Surrogate-model predictions

Within estimated r²SCAN+rVV10, a film of body-centered cubic vanadium (100) on tetragonal lanthanum oxychloride (001) (remark: this method failed a lab check: work of separation) is found to have an ideal work of separation of 0.63 J/m2.
Within estimated r²SCAN+rVV10, a film of tetragonal tungsten disilicide (101) on antifluorite dirhodium phosphide (100) is found to have an ideal work of separation of 4.97 J/m2.
Within estimated r²SCAN+rVV10, a film of orthorhombic CaAg (010) on orthorhombic lead chloride (001) (remark: this method failed a lab check: work of separation) is found to have an ideal work of separation of 1.01 J/m2.
a film of hexagonal niobium disilicide (0001) on cubic gallium arsenide (100) was studied in estimated r²SCAN+rVV10 (remark: this method failed a lab check: work of separation), where its ideal work of separation equals 1.78 J/m2.